Formula, Space group, System, Method, Remark, Result
TlRh, P6/mmm, (20-21) slab, ML-r2SCAN+rVV10, -, electron work function 4.31 eV
"junction between Ga0.5Al0.5As and Al0.75In0.25P, (001) orientation, at the in-plane lattice constant of GaAs", -, -, ML-HSE06 + spin-orbit coupling, this method failed a lab check, ΔE_v (Al0.5Ga0.5As relative to In0.25Al0.75P) 0.56 eV
V3B2/CdSe(0001) stack, -, -, ML-r2SCAN with HSE06 band edges, this method failed a lab check, n-type SBH -0.50 eV
WSO6, R-3, "neutral O vacancy (VO), O-rich", ML-r2SCAN+U, -, defect formation energy 1.84 eV
CdPt on ZrO2, -, -, ML-DFT-r2SCAN, a learned potential made the glass, work of separation W_sep without relaxation 1.10 J/m2
Cu2Tm2O5, Pna21, -, ML-DFT-HSE06, 4f levels left out, predicted band gap 3.66 eV
Fd-3m ZnCr2O4(111) on P-3m1 Sm2O2S(0001), -, -, ML-r2SCAN+rVV10, this method failed a lab check, work of separation 1.52 J/m2
"Cmcm HfSi2(010)/Fm-3m BaO(100) contact, lattice match 2", -, -, ML-r2SCAN+rVV10 with HSE06 band edges, this method failed a lab check, n-type SBH 0.25 eV
NiGe, P213, "neutral Ni vacancy, Ni-rich", ML-DFT-r2SCAN, -, defect formation energy 0.18 eV
Sc2Ca2O5, Pbam, -, ML-DFT-r2SCAN, -, formation energy from the elements -3.52 eV atom⁻¹
BeCuS2, I-42d, (100) slab, ML-DFT-r2SCAN, -, γ_surf 0.63 J/m2
B0.71Mg0.2Zr0.09O1.445 glass, -, -, ML-r2SCAN with HSE06's shift, a learned potential made the glass; this method failed a lab check, predicted E_g (Tauc) 6.05 eV
Cu5CsO3, R-3m, -, ML-r2SCAN+U and HSE06, -, high-frequency dielectric constant ε_∞ 4.22
BaBr2 homobilayer, -, -, ML-r2SCAN+rVV10, this method failed a lab check, work of separation 0.264 J/m2
1L BiOI/V(110), -, -, ML-r2SCAN+rVV10, -, ideal work of separation (unrelaxed) 1.01 J/m2
Ni(001)–Zr-terminated ZrB2(0001) (aluminium diboride structure) interface, -, -, ML-r2SCAN+rVV10, this method failed a lab check, work of separation 5.24 J/m2